Values estimated by a neural network for real and hypothetical materials

- BaPd3Bi2 (space group C2/m), (100) surface: an ML model of the study of adsorption in HSE06+D4 (starting from r2SCAN's structures) H* adsorption energy ΔE_ads (hybrid DFT, HSE06+D4) -0.22 eV
- ZnInGa5 (space group P4/mmm), (112) surface: ML-r²SCAN energy of adsorption of HCOO (r²SCAN meta-GGA) -1.29 eV
- (01-12)-oriented TiAl4Ga4Co5 surface (space group R-3, #148): ML-r²SCAN r²SCAN ΔE_ads(O) -1.79 eV
- MgNi2N3(N2) (space group Cmcm), (130) surface: ML-r²SCAN energy of adsorption of HCOO (r²SCAN meta-GGA) -1.74 eV
- (010)-oriented Nb5Al surface (space group Cmmm, #65): ML-RPBE E_ads of OH (RPBE) -1.56 eV
- (100)-oriented Zr6Ta9Ni3C17 surface (space group C2, #5): ML-RPBE E_ads of CO (RPBE) -1.25 eV
- (102)-oriented TiIn2Si surface (space group P42/mmc, #131): ML-r²SCAN energy of adsorption of NH3 (r²SCAN meta-GGA) -1.01 eV
- (100)-oriented Mo3N4 surface (space group Pbcn, #60): ML-BEEF-vdW, on RPBE's structures BEEF-vdW adsorption energy of CO -1.29 eV
- (110)-oriented HoP5O14 surface (space group C2/c, #15): ML-RPBE RPBE adsorption energy of H 1.12 eV
- (11-23)-oriented NbLi2 surface (space group P6222, #180): ML-BEEF-vdW, on RPBE's structures BEEF-vdW adsorption energy of CO -2.41 eV
- (11-20)-oriented Y2HfN2 surface (space group R-3m, #166): ML-r²SCAN r²SCAN ΔE_ads(H) -1.23 eV
- (001)-oriented La2Pd2Ge surface (space group Immm, #71): ML-r²SCAN energy of adsorption of CO (r²SCAN meta-GGA) -1.55 eV
- Ir2Ga2Si (space group Pbcn), (001) surface: ML-RPBE RPBE adsorption energy of C 3.24 eV
- (110)-oriented Fe4Os3Ir9 surface (space group Pm-3n, #223): ML-RPBE RPBE adsorption energy of S -2.15 eV
- (11-20)-oriented MgRh2 surface (space group P63/mmc, #194): ML-RPBE RPBE adsorption energy of H -0.53 eV
- (100)-oriented Cd2Mn3O8 surface (space group C2/m, #12): ML-r²SCAN r²SCAN ΔE_ads(H) -0.57 eV
- (10-1)-oriented BeZnGe4BP5 surface (space group P21, #4): an ML model of the study of adsorption in HSE06+D4 (starting from r2SCAN's structures) O* adsorption energy ΔE_ads (hybrid DFT, HSE06+D4) -0.55 eV
- (3-1-21)-oriented Rh4Cu2Be5 surface (space group R-3, #148): ML-r²SCAN energy of adsorption of OH (r²SCAN meta-GGA) -1.27 eV
- (201)-oriented CaPd5Sn surface (space group P4/mmm, #123): ML-RPBE RPBE adsorption energy of H -0.56 eV
- (20-1)-oriented Ir3Ge5As surface (space group C2, #5): ML-r²SCAN r²SCAN ΔE_ads(H) -0.46 eV
- (0001)-oriented Ca3RhN3 surface (space group P63/m, #176): ML-RPBE E_ads of NH2 (RPBE) -0.25 eV
- (11-20)-oriented Mg3Ti4Al4Fe3Ni2 surface (space group R3m, #160): an ML model of the study of adsorption in HSE06+D4 (starting from r2SCAN's structures) E_ads of CO (HSE06+D4) -2.84 eV
- (001)-oriented BaAu5Si2 surface (space group Immm, #71): ML-RPBE E_ads of CO (RPBE) -0.34 eV
- (001)-oriented V2Ni3Pt surface (space group Pmm2, #25): an ML model of the study of adsorption in HSE06+D4 (starting from r2SCAN's structures) O* adsorption energy ΔE_ads (hybrid DFT, HSE06+D4) -0.96 eV
- W5ReSi12 (space group P2/m), (20-1) surface: an ML model of the study of adsorption in HSE06+D4 (starting from r2SCAN's structures) H* adsorption energy ΔE_ads (hybrid DFT, HSE06+D4) -0.69 eV
- (112)-oriented TiOAuIn surface (space group I-4m2, #119): an ML model of the study of adsorption in HSE06+D4 (starting from r2SCAN's structures) E_ads of NH3 (HSE06+D4) -1.13 eV
- (110)-oriented La8Al3Ga4RuPt3 surface (space group Fm-3m, #225): ML-r²SCAN energy of adsorption of H2O (r²SCAN meta-GGA) -0.91 eV
- (100)-oriented Sc3Ta18Nb3Hg5Cd surface (space group Cmm2, #35): ML-RPBE RPBE adsorption energy of H -0.50 eV
- (211)-oriented ZrTh3As4 surface (space group Pm-3m, #221): an ML model of the study of adsorption in HSE06+D4 (starting from r2SCAN's structures) E_ads of CO (HSE06+D4) -1.74 eV
- (101)-oriented ZrFe2SiP surface (space group I4mm, #107): an ML model of the study of adsorption in HSE06 (starting from r2SCAN's structures) adsorption energy E_ads of O at the HSE06 level -1.56 eV
- (0001)-oriented La2Ir2Te surface (space group P63/mmc, #194): an ML model of the study of adsorption in HSE06 (starting from r2SCAN's structures) adsorption energy E_ads of Cl at the HSE06 level -2.04 eV
- Hf8BC3N4 (space group R-3m), (01-12) surface: ML-RPBE RPBE adsorption energy of O -1.06 eV